# Predictions of a model fitted to DFT for possibly hypothetical materials (not simulated directly)

According to ML-r2SCAN+rVV10, NaCu2NbS4 (space group Ama2, no. 40) has a κ_L (avg., isotopically pure, 300 K, r2SCAN-BTE) of 0.82 W m⁻¹ K⁻¹.
At the ML-DFT (r2SCAN) level, SrC2 (space group Immm) (temperature: 300) shows a κ_L (avg., isotopically pure, 300 K, r2SCAN-BTE) of 8.6 W m⁻¹ K⁻¹.
At the ML-DFT (r2SCAN) level, MnZn3S4 (space group I-42m, no. 121) (calculated at 300 K) shows a k_L (no isotope scattering) of 24.1 W m⁻¹ K⁻¹.
At the ML-DFT (r2SCAN) level, RaEuHfZrO6 (space group F-43m, no. 216) shows a κ_L (avg., isotopically pure, 300 K, r2SCAN-BTE) of 4.6 W m⁻¹ K⁻¹.
At the ML-DFT (r2SCAN) level, CuCdGaS3 (space group I-42d, no. 122) shows a κ_L (avg., isotopically pure, 300 K, r2SCAN-BTE) of 6.3 W m⁻¹ K⁻¹.
According to ML-DFT (r2SCAN), K3SiF7 (space group P4/mbm) has a κ_L (avg., isotopically pure, 300 K, r2SCAN-BTE) of 1.13 W m⁻¹ K⁻¹.
According to ML-r2SCAN+rVV10, Sn2TeSe (space group R3m, no. 160) (temperature: 300) has a κ_L (avg., isotopically pure, 300 K, r2SCAN-BTE) of 1.16 W m⁻¹ K⁻¹.
According to ML-r2SCAN+U, MoO(PO4) (space group Cc) (at 300 K) has a k_L (no isotope scattering) of 5.4 W m⁻¹ K⁻¹.
At the ML-DFT (r2SCAN) level, NiMnCr4S8 (space group F-43m, no. 216) (calculated at 300 K) shows a k_L (no isotope scattering) of 14.9 W m⁻¹ K⁻¹.
At the ML-DFT (r2SCAN) level, Mg3SO6 (space group R-3, no. 148) (calculated at 300 K) shows a k_L (no isotope scattering) of 10.9 W m⁻¹ K⁻¹.
At the ML-DFT (r2SCAN) level, MgWTaO6 (space group P42nm, no. 102) (calculated at 300 K) shows a k_L (no isotope scattering) of 7.5 W m⁻¹ K⁻¹.
At the ML-DFT (r2SCAN) level, LiBaAlF6 (space group P312) (temperature: 300) shows a κ_L (avg., isotopically pure, 300 K, r2SCAN-BTE) of 1.97 W m⁻¹ K⁻¹.
According to ML-DFT (r2SCAN), HgGaAlO4 (space group Cc, no. 9) (calculated at 300 K) has a k_L (no isotope scattering) of 2.41 W m⁻¹ K⁻¹.
According to ML-DFT (r2SCAN), Zn3Al2Te6 (space group R3, no. 146) has a κ_L (avg., isotopically pure, 300 K, r2SCAN-BTE) of 4.9 W m⁻¹ K⁻¹.
According to ML-r2SCAN+rVV10, LaAuSn (space group F-43m, no. 216) has a κ_L (avg., isotopically pure, 300 K, r2SCAN-BTE) of 2.47 W m⁻¹ K⁻¹.
At the ML-r2SCAN+rVV10 level, MnFeTe2 (space group P-4m2, no. 115) (calculated at 300 K) shows a k_L (no isotope scattering) of 5.0 W m⁻¹ K⁻¹.
At the ML-r2SCAN+rVV10 level, anti-PbCl2-type Cs2Se (calculated at 300 K) shows a k_L (no isotope scattering) of 0.41 W m⁻¹ K⁻¹.
At the ML-r2SCAN+rVV10 level, MgGa2TeSe3 (space group P1, no. 1) (calculated at 300 K) shows a k_L (no isotope scattering) of 6.3 W m⁻¹ K⁻¹.
At the ML-r2SCAN+U level, Mg9Co4S3O16 (space group P21) (at 300 K) shows a k_L (no isotope scattering) of 5.6 W m⁻¹ K⁻¹.
According to ML-DFT (r2SCAN), Dy2SnS5 (space group Pbam) (at 300 K) has a k_L (no isotope scattering) of 3.8 W m⁻¹ K⁻¹.
According to ML-r2SCAN+rVV10, Tl4Cd3In2Ag6S15 (space group P21/c, no. 14) (calculated at 300 K) has a k_L (no isotope scattering) of 0.48 W m⁻¹ K⁻¹.
At the ML-DFT (r2SCAN) level, Al2(CN2)3 (space group R-3c, no. 167) shows a κ_L (avg., isotopically pure, 300 K, r2SCAN-BTE) of 13.9 W m⁻¹ K⁻¹.
At the ML-r2SCAN+U level, FeZrF6 (space group R-3) (at 300 K) shows a k_L (no isotope scattering) of 2.19 W m⁻¹ K⁻¹.
According to ML-DFT (r2SCAN), Cu2GaScSe2Te2 (space group C2, no. 5) has a κ_L (avg., isotopically pure, 300 K, r2SCAN-BTE) of 3.14 W m⁻¹ K⁻¹.